Machine-learning estimates, not calculations

According to ML-r²SCAN+rVV10, a LaPd3(100)/BiOCl(001) junction (remark: this method failed a lab check: work of separation) has a work of separation of 0.78 J/m².
According to ML-r²SCAN+rVV10, a ScAl3(110)/ZrB2(10-11) junction has a work of separation of 2.81 J/m².
At the ML-r²SCAN+rVV10 level, P4/mmm TaRu(110) on Pm-3m RuAl(111) shows a work of separation of 5.24 J/m².
At the ML-r²SCAN+rVV10 level, a ScRh3(111)/Mo5Si3(110) junction shows a work of separation of 4.66 J/m².
At the ML-r²SCAN+rVV10 level, a Nb4O5(201)/hexagonal La(0001) junction shows a work of separation of 2.18 J/m².
At the ML-r²SCAN+rVV10 level, a Ni3Sn4(100)/ErMg(100) junction shows a work of separation of 3.33 J/m².
According to ML-r²SCAN+rVV10, Pa-3 PdAs2(100) on P63/mmc Ta4AlC3(0001) has a work of separation of 3.29 J/m².
According to ML-r²SCAN+rVV10, an AgGaTe2(110)/FeF2(101) junction has a work of separation of 0.43 J/m².